Estimated by a model fitted to DFT

compound & case & theory & remark & result \\
\hline
monoclinic HfO2 & F substituting for O as a nearest neighbour of Li on the Hf sublattice & ML-predicted HSE06 & shallow levels aren't counted & E(0/-2) − E_VBM 1.5 eV \\
Hf0.5Zr0.5O2 in hafnia's polar orthorhombic form, with Hf and Zr in alternate (001) planes & Be on the Hf site beside Al in place of one Hf atom & ML-HSE06 & shallow levels aren't counted & thermodynamic +1/0 level above the valence band 0.82 eV \\
α-quartz SiO2 & Si on the O site next to a Cu atom at an interstitial site & surrogate HSE06 & shallow levels aren't counted & ε(+1/0) above the valence band maximum 3.58 eV \\